Estimated by a model fitted to DFT

[ML-estimated r2SCAN+rVV10] BaAg2(011)/Mo3B2(100): W_sep = 2.1 J/m2
[ML-estimated r2SCAN+rVV10] Cd(0001)/SrMg2Sb2(0001) (remark: this method failed a lab check: work of separation): W_sep = 0.7 J/m2
[ML-estimated r2SCAN+rVV10] Zr(0001) on NiSi2(110) (fluorite structure) (remark: this method has passed no lab check, and failed one on pairs that react): W_sep = 4 J/m2
[ML-estimated r2SCAN+rVV10] RuAl2(001)/hexagonal MoTe2(0001): W_sep = 0.8 J/m2
[ML-estimated r2SCAN+rVV10] MgSe2(110)/NaAlF4(010): W_sep = 0.2 J/m2
[ML-estimated r2SCAN+rVV10] Sr2Nb5O9(001)/ZrIr3(111): W_sep = 2.2 J/m2
[ML-estimated r2SCAN+rVV10] NbAs(103)/MgPd(111): W_sep = 2.2 J/m2
[ML-estimated r2SCAN+rVV10] MnPt(110)/TiRu(110): W_sep = 4.4 J/m2
[ML-estimated r2SCAN+rVV10] Cmcm NaAlF4(010) on Fm-3m Mg2Ge(110): W_sep = 0.3 J/m2
[ML-estimated r2SCAN+rVV10] CuBS2(101)/Dy2O3(110): W_sep = 1.3 J/m2
[ML-estimated r2SCAN+rVV10] Ni2In3(0001)/Sr3As4(010) (remark: this method failed a lab check: work of separation): W_sep = 1.2 J/m2
[ML-estimated r2SCAN+rVV10] Sn(100)/NbB(001): W_sep = 2.5 J/m2
[ML-estimated r2SCAN+rVV10] SrTl(111)/ThIr5(11-21): W_sep = 2.6 J/m2
[ML-estimated r2SCAN+rVV10] I4/mmm Mn2Au(103) on Pnma Ru4Si3(001): W_sep = 3.5 J/m2
[ML-estimated r2SCAN+rVV10] P4/mcc TaTe4(100) on F-43m InSb(100) (remark: this method failed a lab check: work of separation): W_sep = 0.9 J/m2
[ML-estimated r2SCAN+rVV10] CuAlS2(101)/ScF3(110): W_sep = 1.1 J/m2